| Compound | Space group | Functional | Electron effective mass m* [m0] |
|---|---|---|---|
| hexagonal BaAgP | P$\bar{6}$2m, #189 | ML-HSE06+SOC | 0.250 |
| N10H14DyO4 | Pca21 | ML-r2SCAN+rVV10 | 14.8 |